{"compound": "Ni2GaSn", "space_group": "P63/mmc", "system": "Ni and Ga on each other's sites, charge: 0", "method": "ML-DFT (r2SCAN)", "E_f (close antisite pair) [eV]": 2.0}
{"compound": "Sc2MgSn2 intermetallic", "space_group": "#127", "system": "magnesium–scandium anti-site defect pair, charge: 0", "method": "ML-DFT (r2SCAN)", "E_f (close antisite pair) [eV]": 1.0}
{"compound": "La2O2(SO4)", "space_group": "#15", "system": "oxygen–sulfur anti-site defect pair, charge: 0", "method": "ML-DFT (r2SCAN)", "E_f (close antisite pair) [eV]": 11.6}
{"compound": "lanthanum magnesium bismuth telluride (La2Mg3Bi4Te12)", "space_group": "#1", "system": "bismuth–magnesium anti-site defect pair, charge: 0", "method": "ML-r2SCAN+rVV10", "E_f (close antisite pair) [eV]": 0.3}
{"compound": "ScPSe3", "space_group": "#148", "system": "phosphorus–selenium anti-site defect pair, charge: 0", "method": "ML-r2SCAN+rVV10", "E_f (close antisite pair) [eV]": 2.9}
{"compound": "MnFe3 intermetallic", "space_group": "#136", "system": "iron–manganese anti-site defect pair, charge: 0", "method": "ML-DFT (r2SCAN)", "E_f (close antisite pair) [eV]": -0.1}
{"compound": "SrPdGa2 intermetallic", "space_group": "#63", "system": "gallium–palladium anti-site defect pair, charge: 0", "method": "ML-DFT (r2SCAN)", "E_f (close antisite pair) [eV]": 0.8}
{"compound": "Pt4CuIn4 intermetallic", "space_group": "#10", "system": "platinum–indium anti-site defect pair, charge: 0", "method": "ML-DFT (r2SCAN)", "E_f (close antisite pair) [eV]": 1.7}
{"compound": "La3Rh intermetallic", "space_group": "#62", "system": "rhodium–lanthanum anti-site defect pair, charge: 0", "method": "ML-DFT (r2SCAN)", "E_f (close antisite pair) [eV]": 3.3}
{"compound": "platinum telluride (Pt13Te23)", "space_group": "#148", "system": "platinum–tellurium anti-site defect pair, charge: 0", "method": "ML-DFT (r2SCAN)", "E_f (close antisite pair) [eV]": 2.5}
{"compound": "Li2PtH2", "space_group": "I4/mmm", "system": "Pt and H on each other's sites, charge: 0", "method": "ML-DFT (r2SCAN)", "E_f (close antisite pair) [eV]": 2.4}
{"compound": "radium niobium oxide (Ra5Nb4O15)", "space_group": "#164", "system": "radium–niobium anti-site defect pair, charge: 0", "method": "ML-DFT (r2SCAN)", "E_f (close antisite pair) [eV]": 4.7}
{"compound": "Mg2SiGeP4", "space_group": "#82", "system": "germanium–silicon anti-site defect pair, charge: 0", "method": "ML-DFT (r2SCAN)", "E_f (close antisite pair) [eV]": 0.0}
{"compound": "Fe2Ga3Si", "space_group": "Fd-3m", "system": "Ga and Si on each other's sites, charge: 0", "method": "ML-DFT (r2SCAN)", "E_f (close antisite pair) [eV]": 0.6}
{"compound": "NaBiTi2O2F8", "space_group": "#5", "system": "fluorine–sodium anti-site defect pair, charge: 0", "method": "ML-DFT (r2SCAN)", "E_f (close antisite pair) [eV]": 2.1}
{"compound": "Ta3MnZn2C", "space_group": "Imm2", "system": "Ta and C on each other's sites, charge: 0", "method": "ML-DFT (r2SCAN)", "E_f (close antisite pair) [eV]": 5.2}
{"compound": "calcium platinum germanide (CaPtGe)", "space_group": "#198", "system": "platinum–germanium anti-site defect pair, charge: 0", "method": "ML-DFT (r2SCAN)", "E_f (close antisite pair) [eV]": 2.0}
{"compound": "tantalum titanium molybdenum carbide (Ta7Ti2Mo6C3)", "space_group": "#20", "system": "carbon–tantalum anti-site defect pair, charge: 0", "method": "ML-DFT (r2SCAN)", "E_f (close antisite pair) [eV]": 8.6}
{"compound": "Ag2ZnGeTe4", "space_group": "#82", "system": "silver–zinc anti-site defect pair, charge: 0", "method": "ML-DFT (r2SCAN)", "E_f (close antisite pair) [eV]": 0.2}
{"compound": "Pd2V3TeS6", "space_group": "#6", "system": "palladium–tellurium anti-site defect pair, charge: 0", "method": "ML-DFT (r2SCAN)", "E_f (close antisite pair) [eV]": 1.4}
{"compound": "Ni2Pd6Al", "space_group": "Fmmm", "system": "Al and Ni on each other's sites, charge: 0", "method": "ML-DFT (r2SCAN)", "E_f (close antisite pair) [eV]": 0.1}
{"compound": "Ag8Se", "space_group": "I4/mmm", "system": "Se and Ag on each other's sites, charge: 0", "method": "ML-DFT (r2SCAN)", "E_f (close antisite pair) [eV]": 1.4}
{"compound": "lutetium niobium oxide (LuNbO4)", "space_group": "#15", "system": "lutetium–niobium anti-site defect pair, charge: 0", "method": "ML-DFT (r2SCAN)", "E_f (close antisite pair) [eV]": 2.2}
{"compound": "zinc lead oxide (Zn2PbO4)", "space_group": "#74", "system": "zinc–lead anti-site defect pair, charge: 0", "method": "ML-DFT (r2SCAN)", "E_f (close antisite pair) [eV]": 0.6}
{"compound": "manganese aluminum boride (MnAlB4)", "space_group": "#191", "system": "boron–manganese anti-site defect pair, charge: 0", "method": "ML-DFT (r2SCAN)", "E_f (close antisite pair) [eV]": 4.5}
{"compound": "Sc8Mn3AlNi6 intermetallic", "space_group": "#51", "system": "scandium–nickel anti-site defect pair, charge: 0", "method": "ML-DFT (r2SCAN)", "E_f (close antisite pair) [eV]": 1.4}
{"compound": "Y2RhAl8 intermetallic", "space_group": "#123", "system": "rhodium–aluminum anti-site defect pair, charge: 0", "method": "ML-DFT (r2SCAN)", "E_f (close antisite pair) [eV]": 1.7}
{"compound": "Ta14WFe intermetallic", "space_group": "#65", "system": "iron–tungsten anti-site defect pair, charge: 0", "method": "ML-DFT (r2SCAN)", "E_f (close antisite pair) [eV]": -0.2}
{"compound": "Sr3Ge2As4", "space_group": "#15", "system": "arsenic–germanium anti-site defect pair, charge: 0", "method": "ML-r2SCAN+rVV10", "E_f (close antisite pair) [eV]": 1.7}
{"compound": "BiPO4", "space_group": "#109", "system": "bismuth–phosphorus anti-site defect pair, charge: 0", "method": "ML-DFT (r2SCAN)", "E_f (close antisite pair) [eV]": 2.6}
{"compound": "barium copper germanide (BaCuGe)", "space_group": "#187", "system": "copper–germanium anti-site defect pair, charge: 0", "method": "ML-DFT (r2SCAN)", "E_f (close antisite pair) [eV]": 0.4}
{"compound": "HgIn4As4Se", "space_group": "R3m", "system": "In and Hg on each other's sites, charge: 0", "method": "ML-r2SCAN+rVV10", "E_f (close antisite pair) [eV]": 0.0}